Machine-learning estimates, not calculations

Crystal & Theory & Work of separation W_sep [J m-2] \\
\hline
tetragonal Sn(110)/monoclinic Nb6C5(110) junction & surrogate r2SCAN+rVV10 & 2.43 \\
cubic Ir(111)/hexagonal WB2(0001) junction & surrogate r2SCAN+rVV10 & 6.08 \\